Rough figures, taken from calculations and perturbed at random

{"compound": "polar orthorhombic HfO2", "system": "substitutional Y on the Hf sublattice beside Sr at a Hf site", "method": "approximate HSE06", "remark": "the host may rearrange around Sr_Hf–Y_Hf(+1)", "transition level above valence band (+1/0) [eV]": 0.53}
{"compound": "diamond cubic Si", "space_group": "Fd-3m", "system": "substitutional Zn on the Si sublattice paired with the Si vacancy", "method": "approximate HSE06", "complex binding energy for total charge 0 [eV]": 2}
{"compound": "α-Al2O3", "system": "vacant O site with the La_Al substitutional defect as its nearest neighbour", "method": "approximate HSE06", "pair binding energy (La_Al(0) + v_O(0) → La_Al–v_O(0)) [eV]": 0.92}
{"compound": "wurtzite GaN", "space_group": "P63mc", "system": "B atom occupying a Ga site paired with In substituting for Ga", "method": "approximate HSE06", "binding energy (positive if they attract) (B_Ga(+1) + In_Ga(0) → B_Ga–In_Ga(+1)) [eV]": 0.17}